Read every value below as a machine-learned estimate of what the stated method would give, not as a calculation or measurement. Some random noise has been added.

The estimated r2SCAN result for the work of separation (relaxed, with the impurity staying on whichever surface gives the lower energy) of W(110) on TiN(110) (rock salt structure) with 0.41 ML of C between them (remark: not checked against measurements) is about 3.5 J/m².
Entry for Co(0001) bonded to SrO-ended SrTiO3(001) (cubic perovskite structure) with a sheet density of 1.3e15 O atoms per cm² in between (remark: this method failed a lab check: a work of adhesion's change between two substrates): estimated r2SCAN+rVV10 interfacial work of separation = 0.90 J/m².
For reference, the estimated r2SCAN+rVV10 relaxed work of separation (impurity left on the energetically preferred surface) for C40-type TaSi2(11-21) coated with CuZn(110), with Mg at 6.9 atoms per nm² at the boundary (remark: this method has passed no lab check, and failed one on pairs that react) is 2.5 J/m2.
The estimated r2SCAN+rVV10 functional places the work of separation (relaxed separated slabs minus the joined interface, per unit area, with the impurity on its preferred side) for the Nb(110)/ZrO2(100) (polar orthorhombic hafnia structure) boundary decorated with 7.8e14 atoms/cm² of F (remark: this method failed a lab check: a work of adhesion's change between two substrates) at 1.7 J/m².
[estimated r2SCAN+rVV10] The relaxed work of adhesion for Ir(001) on corundum-type Ga2O3(11-20) with B at a dose of 1.2e15 cm^-2 between them (remark: this method failed a lab check: a work of adhesion's change between two substrates) is 2.7 J/m2.
If estimated r2SCAN+rVV10 is used for Al3Sc(111) in contact with C49-type TiSi2(001) across an interface containing 1.3e15 Cl atoms per square centimetre (remark: this method has passed no lab check, and failed one on pairs that react), the resulting relaxed interfacial work of separation is 0.5 J/m².
We report the estimated r2SCAN+rVV10 impurity-modified work of separation for the Pb(111)/Hf-ended HfB2(0001) (aluminium diboride structure) interface after the addition of O impurities at 7.8e14 cm⁻² (remark: this method has passed no lab check, and failed one on pairs that react) as about 0.8 J/m².
As for V-ended A15-type V3Si(111) covered first with 9.3e14 H atoms per square centimetre and then with Zn(0001) (remark: not checked against measurements), the interfacial work of separation (both surfaces relaxed, impurity retained by the one that binds it more strongly) with estimated r2SCAN comes out at 1.77 J/m2.
Question: For NiAl(110) bonded to fluorite-type ThO2(111) with F at 0.81 monolayer coverage in between (remark: not checked against measurements), what is the relaxed film-substrate work of separation in estimated r2SCAN? Answer: about 0.6 J/m².
Q: What is the estimated r2SCAN relaxed adhesion energy (work per area to split the interface, minimized over which surface keeps the impurity) for the V(110)-on-bixbyite-type Y2O3(110) interface carrying H at a coverage of 0.58 ML (remark: not checked against measurements)? A: 1.0 J/m².
For reference, the estimated r2SCAN work of separation (relaxed separated slabs minus the joined interface, per unit area, with the impurity on its preferred side) for B-ended aluminium diboride-type HfB2(0001) covered first with F at a coverage of 0.43 ML and then with Bi(0001) (remark: not checked against measurements) is 0.56 J/m2.
